At the ML-hybrid DFT (HSE06) level, CuBi2O6 (space group P42/mnm) shows a predicted bandgap energy of 0.00 eV.
According to ML-hybrid DFT (HSE06), InTiAsO6 (space group P2/m) has a predicted bandgap energy of 3.68 eV.
According to ML-hybrid DFT (HSE06), NbZn2GeF10 (space group Pm, monoclinic) has a predicted bandgap energy of 2.48 eV.
According to ML-hybrid DFT (HSE06), Sm2MgSnO6 (space group C2/m, monoclinic) (remark: 4f levels left out) has a predicted bandgap energy of 5.50 eV.
At the ML-hybrid DFT (HSE06) level, SrAgScSe3 (space group P21/m) shows a predicted bandgap energy of 1.38 eV.
According to ML-hybrid DFT (HSE06), zinc gallium selenide (space group I-4, tetragonal) has a predicted bandgap energy of 2.52 eV.
At the ML-hybrid DFT (HSE06) level, CsNaS (space group P4/nmm, tetragonal) shows a predicted bandgap energy of 3.54 eV.
At the ML-hybrid DFT (HSE06) level, Ba2SrGa3F15 (space group P-1, triclinic) shows a predicted bandgap energy of 8.47 eV.
At the ML-hybrid DFT (HSE06) level, Hf4TiSn3O16 (space group P2, monoclinic) shows a predicted bandgap energy of 4.77 eV.
According to ML-hybrid DFT (HSE06), ordered Ba0.5Sr0.5MnO3 (space group Pm, monoclinic) has a predicted bandgap energy of 2.81 eV.
At the ML-hybrid DFT (HSE06) level, BaAsTi2O6 (space group P-6m2, hexagonal) shows a predicted bandgap energy of 0.03 eV.
At the ML-hybrid DFT (HSE06) level, DyNiPtO4 (space group P4/mmm, tetragonal) (remark: 4f levels left out) shows a predicted bandgap energy of 0.00 eV.
According to ML-hybrid DFT (HSE06), K2HgPdCl6 (space group P1, triclinic) has a predicted bandgap energy of 2.95 eV.
According to ML-hybrid DFT (HSE06), Sr2GaAlS5 (space group Cmc21, orthorhombic) has a predicted bandgap energy of 3.11 eV.
At the ML-hybrid DFT (HSE06) level, Hf8Zr4GeBi2C7 (space group R-3m, rhombohedral) shows a predicted bandgap energy of 0.00 eV.
At the ML-hybrid DFT (HSE06) level, Lu2Be3Cd6S13 (space group Pmn21) shows a predicted bandgap energy of 1.95 eV.
At the ML-HSE06 with spin-orbit coupling level, Na3LiTb3GdS8 (space group Pc, monoclinic) (remark: 4f levels left out) shows a predicted bandgap energy of 3.00 eV.
At the ML-hybrid DFT (HSE06) level, C11H8Br2 (space group P21, monoclinic) shows a predicted bandgap energy of 3.85 eV.
At the ML-hybrid DFT (HSE06) level, Rb2Eu2Mg3CuF16 (space group C2, monoclinic) shows a predicted bandgap energy of 3.62 eV.
According to ML-hybrid DFT (HSE06), C9H9CuNO2S (space group P-1, triclinic) has a predicted bandgap energy of 2.91 eV.
At the ML-DD-r2SCANH with spin-orbit coupling level, LaFeBBrO4 (space group Cm, monoclinic) shows a predicted bandgap energy of 3.57 eV.
According to ML-hybrid DFT (HSE06), KEuCu2F8 (space group I422, tetragonal) has a predicted bandgap energy of 4.15 eV.
According to ML-hybrid DFT (HSE06), Sr3CoIrCuInSb2 (space group Pm, monoclinic) has a predicted bandgap energy of 0.00 eV.
According to ML-hybrid DFT (HSE06), BiNi2InO6 (space group R3, rhombohedral) has a predicted bandgap energy of 1.45 eV.
At the ML-hybrid DFT (HSE06) level, Li3InAs2 (space group Pbca, orthorhombic) shows a predicted bandgap energy of 1.33 eV.
According to ML-hybrid DFT (HSE06), Hf2Mn6Sb9Te7 (space group P42/nnm, tetragonal) has a predicted bandgap energy of 0.00 eV.
According to ML-hybrid DFT (HSE06), K3BaNaSr2Zr2O12 (space group P21/m, monoclinic) has a predicted bandgap energy of 4.57 eV.
At the ML-hybrid DFT (HSE06) level, C16H28Br2AuO8 (space group R3, rhombohedral) shows a predicted bandgap energy of 2.52 eV.
According to ML-hybrid DFT (HSE06), PtTi3Se8 (space group R-3m, rhombohedral) has a predicted bandgap energy of 0.00 eV.
At the ML-hybrid DFT (HSE06) level, Zr6InGa3 (space group Cmcm) shows a predicted bandgap energy of 0.00 eV.
According to ML-GW (G0W0@r2SCAN), Pt2WSe4 (space group I-42m, tetragonal) has a predicted bandgap energy of 0.96 eV.
At the ML-hybrid DFT (HSE06) level, Ca5CdWO6F6 (space group P1) shows a predicted bandgap energy of 4.91 eV.